Rough figures, taken from calculations and perturbed at random.

This section concerns a CeO2 (111)/BaF2 (111) junction, whose CBO (CeO2 relative to BaF2) in approximate r2SCAN+rVV10 with HSE06 band edges is -3.1 eV.
For Mg in place of Ge or Si at the interface of Si on Si0.75Ge0.25(001) (1.66×10¹⁴ per cm²) (remark: the alloy is an ordered stand-in), we find the approximate r2SCAN ΔE_seg (Si0.75Ge0.25 bulk → interface) to be -0.07 eV.
For a HfS2/Bi2Te2S heterobilayer (remark: this method failed a lab check: barrier for holes), the approximate r2SCAN+rVV10 with HSE06 band edges VBO (Bi2Te2S relative to HfS2) is 1.22 eV.
The approximate HSE06 + spin-orbit coupling result for the change in electron barrier height (ΔΦ_B,n) of an amorphous Ti0.50Si0.50 contact on Si (sample 1) with P at void site 2 of the film, next to 1 Ti and 4 Si atoms is about 0.01 eV.
Result for a Σ = 3 (112) boundary in tungsten with Si_W at the site of large free volume, approximate r2SCAN (Ansatz, on a learned potential's structure, mesh ang: 24, spin orbit: True) level, GB segregation energy E_seg per defect: -0.5 eV.
For a system consisting of a MoSeTe/WTe2 heterobilayer (remark: this method failed a lab check: barrier for holes), the approximate r2SCAN+rVV10 with HSE06 band edges VBO (WTe2 relative to MoSeTe) is 0.62 eV.
Property: binding energy between a solute atom and a vacancy (positive if favourable); system: migration of the Nb_Cu–V_Cu pair in fcc Cu; approximate r2SCAN value: about 0.10 eV.
In this work, the migration barrier ΔE_m in all three dimensions (upper limit) for Mg migration by the vacancy mechanism in HfO2 (Pca21, polar orthorhombic, on Hf's site, paired with a vacancy of Hf, charge -6) (remark: The guest and the vacancy have formal charges of one sign, so they may repel, and be kept together only by the definition) at the approximate r2SCAN level is 3.71 eV.
Within the approximate r2SCAN+rVV10 with HSE06 band edges approximation, the CBO (Mo0.5W0.5Se2 relative to GaS) for a Mo0.5W0.5Se2/GaS heterobilayer takes the value 0.03 eV.
Using approximate LDA (VASP, on a learned potential's structure, mesh ang: 32), we find that the GB segregation energy E_seg per defect for a Σ7(123) grain boundary in Ir with Si at interstitial site 2 and C at interstitial site 3 is about -1.0 eV.
The approximate r2SCAN with HSE06 band edges data give the n-type barrier height for AlGaSb2 (001) contacted by Ti3Pd5 (remark: this method failed its lab check) as about 0.8 eV.
The VBO (SnS relative to GaS) for a GaS/SnS heterobilayer (remark: this method failed a lab check: barrier for holes), according to approximate r2SCAN+rVV10 with HSE06 band edges, is 1.68 eV.
The approximate HSE06 value of the binding energy for neutral pair from neutral constituents (isolated defects minus complex) for the vacancy–vacancy complex (V_Ga–V_Sb) in cubic GaSb (remark: v_Sb can rearrange into a lower defect) is 2.15 eV.
This section concerns P-doped a-Ti0.50(Si,Ge)0.50/Si0.5Ge0.5 contact sample 1 (dopant on Si site 1, plane 3, coordination: 2 Ge + 2 Si), whose change in electron barrier height (ΔΦ_B,n) in approximate HSE06 (VASP, unrelaxed, k points: 4) is -0.80 eV.
This section concerns a cubic GeTe (110)/BaTe2 (101) junction, whose VBO (GeTe relative to BaTe2) in approximate r2SCAN+rVV10 with HSE06 band edges is about -0.74 eV.
Evaluating the n-type barrier height for Ge (111) contacted by OsO2 (remark: this method failed its lab check) with approximate r2SCAN with HSE06 band edges gives about -0.04 eV.
In the approximate r2SCAN description of indium interstitial migration in zinc blende GaP (q = +1), the E_mig for 3D diffusion is about 1.3 eV.
